Rough figures, taken from calculations and perturbed at random

approximate HSE06 gives Nb on Hf's site next to S on O's site in monoclinic HfO2 (remark: a level of Nb_Hf–S_O may be missing) a binding energy, neutral complex from neutral partners of 0.57 eV.
approximate HSE06 gives the La_Ca substitutional defect directly beside a vacant F site in fluorite CaF2 an energy gain upon La_Ca(+1) + v_F(-1) → La_Ca–v_F(0) of 0.91 eV.
approximate HSE06 predicts that a Ge_Zr substitution paired with the zirconium vacancy in m-ZrO2 (remark: the host may rearrange around Ge_Zr–v_Zr(-2); the host may rearrange around v_Zr(-2); v_Zr can rearrange into a lower defect) has an association energy for Ge_Zr(0) + v_Zr(-2) → Ge_Zr–v_Zr(-2) of 0.61 eV.
approximate HSE06 gives Re on W's site next to a vacancy of W in 2H-WSe2 (remark: the donor level of Re_W is probably too deep) a charge-neutral pair binding energy of 1.34 eV.
approximate HSE06 gives B at a site normally held by Ga paired with As at a site normally held by Ga at nearest-neighbour distance in zinc-blende GaAs a neutral-state association energy of 0 eV.
approximate HSE06 predicts that a nearest-neighbor pair of interstitial O and Sb substituting for Si in SiGe, ordered as zinc blende (the real alloy is random) has a neutral-state association energy of 0.5 eV.
approximate HSE06 predicts that N on O's site next to a vacancy of O in rutile GeO2 has a binding energy (positive if they attract) (N_O(-1) + v_O(0) → N_O–v_O(-1)) of 0.94 eV.
approximate HSE06 gives interstitial H beside Al on the Si site in 3C-SiC (remark: Al_Si(0) may not be converged) a binding energy in the neutral charge state of 3.01 eV.